Machine-learning estimates, not calculations

crystal  method  remark  result
Fd-3m ZrMo2(111)/I-42d CuAlS2(103)  ML-estimated r²SCAN+rVV10  this method failed a lab check: work of separation  work of separation (WoS) 2.99 J m⁻²
P-3m1 Sc2C(01-11)/Fm-3m Pb(100)  ML-estimated r²SCAN+rVV10  -  work of separation (WoS) 1.45 J m⁻²
I4/mcm Ta2B(101)/Pnma GeSe(100)  ML-estimated r²SCAN+rVV10  this method failed a lab check: work of separation  work of separation (WoS) 2.78 J m⁻²
C222_1 Y3TaO7(100)/F-43m NbFeSb(110)  ML-estimated r²SCAN+rVV10  -  work of separation (WoS) 1.37 J m⁻²
Na(110) on Ga2O3(0001) (corundum structure)  ML-estimated r²SCAN+rVV10  this method failed a lab check: a work of adhesion's change between two substrates  interfacial cleavage energy 1.5 J m⁻²
Pm-3n W(110)/Pnnm FeAs2(010)  ML-estimated r²SCAN+rVV10  this method failed a lab check: work of separation  work of separation (WoS) 3.66 J m⁻²
Fm-3m NaF(100) on P21/c Ba3P14(010)  ML-estimated r²SCAN+rVV10  -  work of separation (WoS) 0.2 J m⁻²
Fm-3m NdS(100)/Pnma ZrGe(001)  ML-estimated r²SCAN+rVV10  -  work of separation (WoS) 1.36 J m⁻²
Pm-3m LaMg(100)/Pm-3m LuMg(110)  ML-estimated r²SCAN+rVV10  -  work of separation (WoS) 1.59 J m⁻²
Fm-3m LiBr(100) on P4/nmm NaMgAs(001)  ML-estimated r²SCAN+rVV10  -  work of separation (WoS) 0.28 J m⁻²
P4/mmm PdHg(101)/Pm-3m YZn(111)  ML-estimated r²SCAN+rVV10  -  work of separation (WoS) 2.79 J m⁻²
Pnma PdGe(111)/Pmn2_1 WTe2(001)  ML-estimated r²SCAN+rVV10  -  work of separation (WoS) 1.1 J m⁻²
P6_3/mmc Hf2S(0001)/Im-3m Li(100)  ML-estimated r²SCAN+rVV10  -  work of separation (WoS) 2.3 J m⁻²
Pm-3m ThRh3(110)/R-3m RbTmS2(10-14)  ML-estimated r²SCAN+rVV10  this method failed a lab check: work of separation  work of separation (WoS) 1.81 J m⁻²
Pm-3m NiAl(110) on R-3c Zr3O(0001)  ML-estimated r²SCAN+rVV10  -  work of separation (WoS) 3.81 J m⁻²
P21/m ZrTe3(001) on Cmcm CsCuO(010)  ML-estimated r²SCAN+rVV10  this method failed a lab check: work of separation  work of separation (WoS) 0.4 J m⁻²
Fddd TiGe2(010)/P-6m2 TaN(10-10)  ML-estimated r²SCAN+rVV10  -  work of separation (WoS) 1.39 J m⁻²
P6_3/mmc Ti2InN(10-10)/P2_1/m Pt6Si5(001)  ML-estimated r²SCAN+rVV10  -  work of separation (WoS) 2.26 J m⁻²
Fm-3m Ca(111)/Cmc2_1 Cs2S3(110)  ML-estimated r²SCAN+rVV10  this method failed a lab check: work of separation  work of separation (WoS) 1.22 J m⁻²
Fm-3m TiN(100)/P2/c GdTaO4(010)  ML-estimated r²SCAN+rVV10  this method failed a lab check: work of separation  work of separation (WoS) 1.07 J m⁻²
Pt(111)/B-terminated YB2(0001) (aluminium diboride type)  ML-estimated r²SCAN+rVV10  this method has passed no lab check, and failed one on pairs that react  interfacial cleavage energy 5 J m⁻²
I4/mmm Y2BiO2(101)/P6_3/mmc Tm(0001)  ML-estimated r²SCAN+rVV10  -  work of separation (WoS) 2.28 J m⁻²
Pnma LaGaO3(001)/P31c Si3N4(10-10)  ML-estimated r²SCAN+rVV10  -  work of separation (WoS) 3.93 J m⁻²
Fm-3m NaBr(100) on R-3m RbTmS2(0001)  ML-estimated r²SCAN+rVV10  -  work of separation (WoS) 0.18 J m⁻²
P6_3/mmc Ti2AlN(0001)/I-42d MgSiAs2(100)  ML-estimated r²SCAN+rVV10  this method failed a lab check: work of separation  work of separation (WoS) 3.29 J m⁻²
P4_2/mnm Ti2N(110)/P6_3/mmc Ta2AlC(0001)  ML-estimated r²SCAN+rVV10  -  work of separation (WoS) 4.2 J m⁻²
Im-3m Mo(110)/F-43m NbRuSb(110)  ML-estimated r²SCAN+rVV10  this method failed a lab check: work of separation  work of separation (WoS) 4.55 J m⁻²
Pm-3m SrMg(111)/P6/mmm CoSn(20-21)  ML-estimated r²SCAN+rVV10  -  work of separation (WoS) 1.91 J m⁻²
Pm-3m TbZn(100) on Im-3m Fe(100)  ML-estimated r²SCAN+rVV10  -  work of separation (WoS) 3.24 J m⁻²
Pm-3n Mo3Si(110) on Fm-3m Al(110)  ML-estimated r²SCAN+rVV10  -  work of separation (WoS) 4.7 J m⁻²
P6/mmm YB2(10-11)/Fdd2 PtF4(010)  ML-estimated r²SCAN+rVV10  this method failed a lab check: work of separation  work of separation (WoS) 5.39 J m⁻²
I4/mcm Co2B(110)/P2_1/m ZrTe3(10-1)  ML-estimated r²SCAN+rVV10  -  work of separation (WoS) 2.61 J m⁻²